Surrogate-model predictions

4H-silicon carbide, complex formed by Si-site B and Si-site Mg; ML-HSE06 (remark: shallow levels aren't counted); transition level above valence band (-2/-3) 1.99 eV